Estimates for ideal, clean interfaces

Compound; Functional; Remark; Work of separation [J/m²]
TlSbTe2(0001) [R-3m] covered by FeSn(10-10) [P6/mmm]; surrogate r²SCAN+rVV10; this method failed a lab check: work of separation; 0.67